Properties predicted by machine learning (not simulated directly):

* strontium in palladium at 650 K: ML-r2SCAN Gibbs energy of GB segregation -1.0 eV
* SnInNi3 (R-3m, No. 166): ML-r2SCAN average linear thermal expansion coefficient at 300 K 13 ppm/°C